Machine-learning estimates, not calculations

compound, theory, ideal work of separation [J/m²]
Pnma P2O5(100) on R-3m RbLuS2(10-14), surrogate r²SCAN+rVV10, 0.38